Learned estimates of DFT results for possibly hypothetical materials (not simulated directly)

YZrNiIr (space group F-43m) | ML-r2SCAN | plasma frequency: 4.4 eV
PdB (space group P213) | ML-r2SCAN | plasma frequency: 3.6 eV
Sr3Al3Sn (space group Cmcm) | ML-r2SCAN | plasma frequency: 2.3 eV
BaSn2Sb2 (space group R-3m) | ML-r2SCAN | plasma frequency: 0.9 eV
In2Fe10PS (space group Pmmm) | ML-r2SCAN | plasma frequency: 3.0 eV
V3W3Mo2 (space group Immm) | ML-r2SCAN | plasma frequency: 6.6 eV
Ti2Au3Th4 (space group P-3m1) | an ML model of the bands' velocities (r2SCAN, with PBEsol's spin-orbit correction) | plasma energy in r2SCAN: 2.6 eV
Al14AuGa (space group Amm2) | ML-r2SCAN | plasma frequency: 8.1 eV
LiTlZn3Ga3 (space group F-43m) | ML-r2SCAN | plasma frequency: 7.3 eV
Pd2TiGe2 (space group Cmc21) | ML-r2SCAN | plasma frequency: 2.7 eV
ZrCu4GeAu6 (space group P4/mmm) | ML-r2SCAN | plasma frequency: 5.1 eV
Tm5Pb3Ge (space group C2/m) | ML-r2SCAN | plasma frequency: 1.9 eV
Ga2Sn3AsAu16 (space group P3m1) | ML-r2SCAN | plasma frequency: 4.7 eV
Ba6Ag5In (space group Immm) | ML-r2SCAN | plasma frequency: 3.2 eV
Pd2Si3Ga8 (space group Cmmm) | ML-r2SCAN | plasma frequency: 4.9 eV
CeCo2Zn (space group P63/mmc) | ML-r2SCAN | plasma frequency: 2.6 eV
Au2NiRh3 (space group R-3m) | ML-r2SCAN | plasma frequency: 5.4 eV
CaGeAs (space group P21/m) | ML-r2SCAN+rVV10 | plasma frequency: 3.2 eV
Li2Sc12CuRh6 (space group R-3m) | ML-r2SCAN | plasma frequency: 2.7 eV
Ti2MoCrB8 (space group R3m) | ML-r2SCAN | plasma frequency: 3.4 eV
La4YSn3 (space group I4/mcm) | ML-r2SCAN | plasma frequency: 1.7 eV
Ca3ScFe8 (space group R3m) | ML-r2SCAN | plasma frequency: 3.1 eV
TaV16ZnW6 (space group P3m1) | ML-r2SCAN | plasma frequency: 2.9 eV